PtTe/single-layer ZrS2 junction by ML-r2SCAN+rVV10 with HSE06 band edges (remark: this method failed a lab check) -> Schottky barrier height for electrons 0.29 eV
Pd(111)/single-layer SnS2 junction by ML-r2SCAN+rVV10 with HSE06 band edges (remark: this method failed a lab check) -> Schottky barrier height for electrons 0.38 eV
Al(100)/single-layer PdSe2 junction by ML-r2SCAN+rVV10 with HSE06 band edges (remark: this method failed a lab check) -> Schottky barrier height for electrons 1.07 eV
Pd(110)/single-layer WSSe (Se side down) junction by ML-r2SCAN+rVV10 with HSE06 band edges (remark: this method failed a lab check) -> Schottky barrier height for electrons 1.23 eV
VTe2/single-layer WSSe (Se side down) junction by ML-r2SCAN+rVV10 with HSE06 band edges (remark: this method failed a lab check) -> Schottky barrier height for electrons 1.49 eV
IrO2(110)/single-layer MoSe2 junction by ML-r2SCAN+rVV10 with HSE06 band edges (remark: this method failed a lab check) -> Schottky barrier height for electrons 1.53 eV
monolayer arsenene on PdBi2 by ML-r2SCAN+rVV10 with HSE06 band edges (remark: this method failed a lab check) -> Schottky barrier height for electrons 0.50 eV
monolayer ZrNCl on Cd(0001) by ML-r2SCAN+rVV10 with HSE06 band edges (remark: this method failed a lab check) -> Schottky barrier height for electrons 0.12 eV
WSi2(110)/single-layer α-In2Se3 (octahedral In down) junction by ML-r2SCAN+rVV10 with HSE06 band edges (remark: this method failed a lab check) -> Schottky barrier height for electrons -0.48 eV
monolayer PtSe2 on CuZn(110) by ML-r2SCAN+rVV10 with HSE06 band edges (remark: this method failed a lab check) -> Schottky barrier height for electrons 0.89 eV
Tl(0001)/single-layer SnS junction by ML-r2SCAN+rVV10 with HSE06 band edges (remark: this method failed a lab check) -> Schottky barrier height for electrons 0.63 eV
monolayer ZrNCl on Ru(0001) by ML-r2SCAN+rVV10 with HSE06 band edges (remark: this method failed a lab check) -> Schottky barrier height for electrons 0.10 eV
Mo(110)/single-layer MoS2 junction by ML-r2SCAN+rVV10 with HSE06 band edges (remark: this method failed a lab check) -> Schottky barrier height for electrons 0.75 eV
monolayer GaTe on Sc(0001) by ML-r2SCAN+rVV10 with HSE06 band edges (remark: this method failed a lab check) -> Schottky barrier height for electrons 0.90 eV
Zn(0001)/single-layer arsenene junction by ML-r2SCAN+rVV10 with HSE06 band edges (remark: this method failed a lab check) -> Schottky barrier height for electrons 0.64 eV
Cu(110)/single-layer ZrS2 junction by ML-r2SCAN+rVV10 with HSE06 band edges (remark: this method failed a lab check) -> Schottky barrier height for electrons 0.35 eV
Mo(111)/single-layer ZrS2 junction by ML-r2SCAN+rVV10 with HSE06 band edges (remark: this method failed a lab check) -> Schottky barrier height for electrons 0.53 eV
monolayer PtSe2 on VSe2 by ML-r2SCAN+rVV10 with HSE06 band edges (remark: this method failed a lab check) -> Schottky barrier height for electrons 1.00 eV
Ni(100)/single-layer phosphorene junction by ML-r2SCAN+rVV10 with HSE06 band edges (remark: this method failed a lab check) -> Schottky barrier height for electrons 0.52 eV
monolayer MoS2 on In(101) by ML-r2SCAN+rVV10 with HSE06 band edges (remark: this method failed a lab check) -> Schottky barrier height for electrons 0.24 eV
monolayer GaTe on Ta2Se by ML-r2SCAN+rVV10 with HSE06 band edges (remark: this method failed a lab check) -> Schottky barrier height for electrons 0.37 eV
NiAl(110)/single-layer antimonene junction by ML-r2SCAN+rVV10 with HSE06 band edges (remark: this method failed a lab check) -> Schottky barrier height for electrons 0.67 eV
TiN(100)/single-layer α-In2Se3 (tetrahedral In down) junction by ML-r2SCAN+rVV10 with HSE06 band edges (remark: this method failed a lab check) -> Schottky barrier height for electrons -0.11 eV
Td-WTe2/single-layer phosphorene junction by ML-r2SCAN+rVV10 with HSE06 band edges (remark: this method failed a lab check) -> Schottky barrier height for electrons 0.88 eV
monolayer WSSe (S side down) on PdBi2 by ML-r2SCAN+rVV10 with HSE06 band edges (remark: this method failed a lab check) -> Schottky barrier height for electrons 0.26 eV
Ta(100)/single-layer TiS3 junction by ML-r2SCAN+rVV10 with HSE06 band edges (remark: this method failed a lab check) -> Schottky barrier height for electrons -0.03 eV
monolayer SnSe2 on As(0001) by ML-r2SCAN+rVV10 with HSE06 band edges (remark: this method failed a lab check) -> Schottky barrier height for electrons 0.13 eV
Co(0001)/single-layer PtTe2 junction by ML-r2SCAN+rVV10 with HSE06 band edges (remark: this method failed a lab check) -> Schottky barrier height for electrons 0.92 eV
Co(10-10)/single-layer MoSi2N4 junction by ML-r2SCAN+rVV10 with HSE06 band edges (remark: this method failed a lab check) -> Schottky barrier height for electrons 0.05 eV
Cr(100)/single-layer MoSe2 junction by ML-r2SCAN+rVV10 with HSE06 band edges (remark: this method failed a lab check) -> Schottky barrier height for electrons 0.77 eV
monolayer BiOCl on VTe2 by ML-r2SCAN+rVV10 with HSE06 band edges (remark: this method failed a lab check) -> Schottky barrier height for electrons 0.18 eV
Co(10-10)/single-layer ZrNCl junction by ML-r2SCAN+rVV10 with HSE06 band edges (remark: this method failed a lab check) -> Schottky barrier height for electrons 0.12 eV